A fitted model's guesses for real and hypothetical materials (not simulated directly).

Calculations on Ni2Si(001) on top of LaSe(100) with ML-r²SCAN+rVV10 (remark: this method failed a lab check) yield a work of separation of 2.16 J/m². With ML-r²SCAN+rVV10, we obtain for Pnma Cs2S(001) on F-43m SiGe(110) (remark: this method failed a lab check) a work of separation of 0.73 J/m². With ML-r²SCAN+rVV10, we obtain for trigonal SiO2(10-10) on top of CuAlS2(101) (remark: this method failed a lab check) a work of separation of 2.13 J/m². With ML-r²SCAN+rVV10, we obtain for TiN(100) on top of In4Sn3O12(001) (remark: this method failed a lab check) a work of separation of 2.10 J/m². Calculations on SrHBr(001) on top of Li3N(10-10) with ML-r²SCAN+rVV10 (remark: this method failed a lab check) yield a work of separation of 0.24 J/m². Calculations on Pna21 BiInO3(100) on I-42m Zr3GeO8(001) with ML-r²SCAN+rVV10 (remark: this method failed a lab check) yield a work of separation of 1.95 J/m². Calculations on P-31m Ta2N(0001) on R-3m PtCoO2(01-12) with ML-r²SCAN+rVV10 (remark: this method failed a lab check) yield a work of separation of 4.59 J/m². Calculations on Cmcm NbB(010) on Pm-3m BaSnO3(100) with ML-r²SCAN+rVV10 (remark: this method failed a lab check) yield a work of separation of 3.61 J/m². Calculations on Co2AlSi2(01-11) on top of BaNiF6(10-10) with ML-r²SCAN+rVV10 (remark: this method failed a lab check) yield a work of separation of 2.58 J/m². Calculations on Pmn21 Cu2HgSiSe4(110) on Fdd2 Sr3P4(010) with ML-r²SCAN+rVV10 (remark: this method failed a lab check) yield a work of separation of 0.78 J/m². Calculations on Ag(111) on top of Cu2O(110) with ML-r²SCAN+rVV10 (remark: this method failed a lab check) yield a work of separation of 1.58 J/m². With ML-r²SCAN+rVV10, we obtain for BaAg2(011) on top of CsICl2(11-20) (remark: this method failed a lab check) a work of separation of 1.30 J/m².